Estimated by a model fitted to DFT

| Compound | Theory | Remark | Result |
|---|---|---|---|
| P4/mbm Hf3Ge2(110) on R-3c InF3(10-14) | ML-predicted r²SCAN+rVV10 | this method failed a lab check: work of separation | separation work 3.3 J/m2 |
| film of hexagonal ScB₂ (112̄0) on monoclinic Nb₂O₅ (100) | ML-predicted r²SCAN+rVV10 | this method failed a lab check: work of separation | separation work 2.4 J/m2 |
| film of cubic YH₂ (111) on AlB2-type YbSi₂ (101̄1) | ML-predicted r²SCAN+rVV10 | - | separation work 1.4 J/m2 |
| Pnma PtSi(011) on P-6m2 ZrTe(10-11) | ML-predicted r²SCAN+rVV10 | - | separation work 2.5 J/m2 |
| film of kesterite Cu₂ZnSnS₄ (001) on monoclinic ZnAs₂ (100) | ML-predicted r²SCAN+rVV10 | - | separation work 0.9 J/m2 |
| Re (0001) on LiF (001) (rock salt structure) | ML-predicted r²SCAN+rVV10 | this method failed a lab check: a work of adhesion's change between two substrates | ideal work of separation (W_sep) 0.4 J/m2 |
| film of cubic GaSb (110) on hexagonal K₃Bi (0001) | ML-predicted r²SCAN+rVV10 | - | separation work 0.4 J/m2 |
| Im-3m Nb(100) on R3m MoS2(0001) | ML-predicted r²SCAN+rVV10 | this method failed a lab check: work of separation | separation work 2.1 J/m2 |
| I4/mmm Bi2O2Se(103) on R-3m RbLaSe2(0001) | ML-predicted r²SCAN+rVV10 | - | separation work 0.2 J/m2 |
| Pm-3m SmRh(111) on Pnma BaCu2Se2(101) | ML-predicted r²SCAN+rVV10 | this method failed a lab check: work of separation | separation work 2.2 J/m2 |
| film of orthorhombic Nb₃B₄ (101) on rhombohedral BaSnF₆ (011̄2) | ML-predicted r²SCAN+rVV10 | this method failed a lab check: work of separation | separation work 1.9 J/m2 |
| film of cubic Mo₃Si (110) on rock-salt MgO (100) | ML-predicted r²SCAN+rVV10 | this method failed a lab check: work of separation | separation work 1.3 J/m2 |
| film of tetragonal SrTiN₂ (001) on CsCl-type TlCl (100) | ML-predicted r²SCAN+rVV10 | - | separation work 0.5 J/m2 |
| film of C49 ZrSi₂ (001) on tetragonal Sr₂Nb₅O₉ (001) | ML-predicted r²SCAN+rVV10 | - | separation work 1.3 J/m2 |
| film of monoclinic HfO₂ (111̄) on trigonal BiPO₄ (101̄0) | ML-predicted r²SCAN+rVV10 | - | separation work 1.5 J/m2 |
| film of cubic FeRh (100) on orthorhombic SrSnO₃ (010) | ML-predicted r²SCAN+rVV10 | this method failed a lab check: work of separation | separation work 3.3 J/m2 |
| film of cubic ScPt₃ (111) on hexagonal Zr (0001) | ML-predicted r²SCAN+rVV10 | - | separation work 4.7 J/m2 |
| film of tetragonal NbAs (001) on orthorhombic YSi (010) | ML-predicted r²SCAN+rVV10 | - | separation work 2.6 J/m2 |
| film of cubic PtP₂ (100) on sulvanite-type Cu₃VSe₄ (100) | ML-predicted r²SCAN+rVV10 | - | separation work 1 J/m2 |
| V (110) on SnO2-ended BaSnO₃ (001) (cubic perovskite structure) | ML-predicted r²SCAN+rVV10 | this method failed a lab check: a work of adhesion's change between two substrates | ideal work of separation (W_sep) 4.3 J/m2 |
| film of D8m V₅Si₃ (110) on tetragonal CrO₂ (100) | ML-predicted r²SCAN+rVV10 | - | separation work 3.6 J/m2 |
| Pm-3m TbMg(111) on F-43m SiC(111)B | ML-predicted r²SCAN+rVV10 | this method failed a lab check: work of separation | separation work 3.7 J/m2 |
| film of trigonal Si₃N₄ (101̄0) on cubic Cu₃NbS₄ (110) | ML-predicted r²SCAN+rVV10 | - | separation work 1.7 J/m2 |
| film of cubic RuAl (100) on tetragonal NbTe₄ (111) | ML-predicted r²SCAN+rVV10 | - | separation work 3.8 J/m2 |